Properties predicted by machine learning for real and hypothetical materials (not simulated directly).

crystal  space group  functional  ħω_p [eV]
BiLa$_4$S$_2$Si  P2/m  ML-r2SCAN+rVV10  3.00